Estimated by a model fitted to DFT

{"formula": "P6/mmm LaGa2(10-12) on P4/nmm BaHfN2(001)", "xc": "estimated r2SCAN+rVV10", "remark": "this method failed a lab check: work of separation", "work of separation [J/m²]": 1.3}
{"formula": "cubic Nb(100)/cubic DyH2(110)", "xc": "estimated r2SCAN+rVV10", "work of separation [J/m²]": 2.2}